# Neural-network predictions for possibly hypothetical materials

ML-r2SCAN+rVV10 gives amorphous In$_2$O$_3$-SnO$_2$-Sc$_2$O$_3$ (29.1 mol% SnO$_2$ and 6 mol% Sc$_2$O$_3$, balance In$_2$O$_3$) (remark: a learned potential made the glass) an E$_{form}$ of -1.91 eV/atom.
ML-r2SCAN+rVV10 gives amorphous HfO$_2$-Ta$_2$O$_5$-TiO$_2$ (molar ratio 78.8:17.6:3.5) (remark: a learned potential made the glass) an E$_{form}$ of -3.50 eV/atom.
ML-r2SCAN+rVV10 gives amorphous B$_{0.86}$H$_{0.14}$ (mass density 2.223 g cm⁻³) (remark: a learned potential made the glass) an E$_{form}$ of 0.18 eV/atom.
ML-r2SCAN meta-GGA gives amorphous Fe$_{78}$N$_{22}$ (remark: a learned potential made the glass) an E$_{form}$ of 0.05 eV/atom.
ML-r2SCAN+rVV10 gives amorphous S$_{70}$Se$_{23}$Sb$_7$ (remark: a learned potential made the glass) an E$_{form}$ of 0.07 eV/atom.
ML-r2SCAN meta-GGA gives amorphous Nb$_{87}$B$_7$Zr$_6$ (remark: a learned potential made the glass) an E$_{form}$ of 0.10 eV/atom.
ML-r2SCAN+rVV10 predicts that amorphous Si44Ta31Al25 oxide (remark: a learned potential made the glass) has an E$_{form}$ of -3.00 eV/atom.
ML-r2SCAN+rVV10 gives amorphous Se$_{79}$Ge$_{15}$S$_6$ (remark: a learned potential made the glass) an E$_{form}$ of -0.04 eV/atom.